Rough figures, taken from calculations and perturbed at random

Ge in place of one Si atom paired with Ge in place of one Si atom in β-Si3N4 was studied in approximate HSE06 (remark: Ge_Si–Ge_Si(-4) has rearranged away from the named sites; Ge_Si–Ge_Si(-4) may not be converged; some electrons of Ge_Si–Ge_Si(-4) may be the host's own), where its charge-conserving binding energy for Ge_Si(-2) + Ge_Si(-2) → Ge_Si–Ge_Si(-4) equals -1.66 eV.
Within approximate r2SCAN, the -1 state of P(i) in Y2O3 [Ia-3] (bixbyite) is found to have an activation energy for migration (in all three dimensions) of 0.8 eV.
A complex of a Ta atom occupying a Sn site and an O vacancy in rutile SnO2 was studied in approximate HSE06, where its location of ε(+3/+1) above the valence band edge equals 2.31 eV.
Within approximate HSE06, a missing Al atom beside a Mg_Al substitution in theta-Al2O3 [C2/m] (remark: Mg_Al–v_Al(-3) may not be converged; Mg_Al–v_Al can rearrange into a lower defect) is found to have a transition level above valence band (-2/-3) of 2.26 eV.
Y occupying one Hf site and Ti substituting for Hf on neighbouring sites in baddeleyite-type HfO2 was studied in approximate HSE06, where its binding energy evaluated at the conduction band's bottom equals -0.37 eV.
Within approximate r2SCAN, Mn on Mo moving with a neighbouring V_Mo in bcc Mo is found to have a long-range migration barrier (in all three dimensions) of 0.98 eV.
Within approximate HSE06, the Ge_Al-H_i complex in wurtzite AlN [P63mc] is found to have a E_B (neutral) of 3.63 eV.
Within approximate HSE06, Te on Si's site next to a vacancy of Si in diamond cubic Si (remark: the host may rearrange around v_Si(-2)) is found to have a defect-pair binding energy for Te_Si(+1) + v_Si(-2) → Te_Si–v_Si(-1) of 3.06 eV.
A complex of carbon in place of one oxygen atom and a carbon atom occupying an oxygen site in bixbyite In2O3 [Ia-3] was studied in approximate HSE06 (remark: C_O–C_O(+6) may not be converged; the host may rearrange around C_O(+4); a level of C_O–C_O may be missing), where its reaction energy gain for C_O(+2) + C_O(+4) → C_O–C_O(+6) equals -0.56 eV.
Within approximate HSE06, Al in place of one Ga atom next to Li at a Ga site in β-Ga2O3 is found to have a binding energy (positive if they attract) (Al_Ga(0) + Li_Ga(-2) → Al_Ga–Li_Ga(-2)) of -0.06 eV.
Within approximate HSE06, the nearest-neighbour configuration of a single C interstitial and B on the C sublattice in C [Fd-3m] is found to have a binding energy evaluated at the conduction band's bottom of -0.1 eV.
S substituting for As directly beside Si on the As sublattice in zinc-blende GaAs was studied in approximate HSE06, where its Fermi-level-dependent binding energy at mid-gap equals 0.48 eV.
Within approximate r2SCAN, Co migration by the interstitial mechanism in ZnS [F-43m] (zinc-blende, charge +2, unpaired electrons: 3) is found to have a migration barrier (in all three dimensions) of 0.69 eV.
Mobile interstitial Zr in the +2 charge state in SiO2 (α-quartz, unpaired electrons: 2) was studied in approximate r2SCAN, where its activation energy for migration (along [0 0 1]) equals 0.34 eV.
Within approximate HSE06, the H_i defect immediately neighbouring O at a site normally held by S in 2H-WS2 is found to have a binding energy (positive if they attract) (O_S(0) + H_i(+1) → O_S–H_i(+1)) of 1 eV.
Ga in interstitial configuration in the +1 charge state in SiC (4H) was studied in approximate HSE06, where its kinetic barrier to long-range diffusion (within the (0 0 1) plane) equals 1.56 eV.
Within approximate HSE06, Li replacing a Ga atom paired with a P_N substitution in wurtzite GaN [P63mc] (remark: Li_Ga–P_N(+2) can rearrange into a lower defect; Li_Ga–P_N can rearrange into a lower defect) is found to have a binding energy (positive if they attract) (Li_Ga(+1) + P_N(+1) → Li_Ga–P_N(+2)) of 4.55 eV.
Within approximate HSE06, Cl atom at an interstitial site, q = -1 in GeO2 [P3121] (α-quartz) is found to have a rate-limiting migration barrier (along [0 0 1]) of 0.25 eV.
Substitutional La on the Zr sublattice paired with an O vacancy in ZrSiO4 [I41/amd] was studied in approximate HSE06, where its charge-neutral pair binding energy equals 3.27 eV.
Within approximate HSE06, nickel migration by the interstitial mechanism in BeO [P63mc] (wurtzite, charge 0) is found to have a migration barrier (within the (0 0 1) plane) of 0.63 eV.
Diffusing P interstitials, q = -1 in GaSb [F-43m] (zinc-blende) was studied in approximate r2SCAN (remark: The final single points moved r2SCAN's barrier by +0.25 eV, so it depends on the k-points, or on which electronic state a run finds), where its hopping barrier for long-range diffusion (in all three dimensions) equals 0.69 eV.
La on Hf's site next to Sc on Hf's site in HfZrO4 [Pc] (an ordered alloy) was studied in approximate HSE06 (remark: the host may rearrange around La_Hf–Sc_Hf(0)), where its energy lowering upon pairing, La_Hf(0) + Sc_Hf(0) → La_Hf–Sc_Hf(0) equals 1.2 eV.
The +2 state of Pt(i) in LiTaO3 [R3c] (rhombohedral) was studied in approximate r2SCAN, where its diffusion barrier (in all three dimensions) equals 1.47 eV.
Within approximate HSE06, the F-on-S substitution as a nearest neighbour of O substituting for S in 2H-MoS2 is found to have an equilibrium binding energy at the conduction band's bottom of 0.3 eV.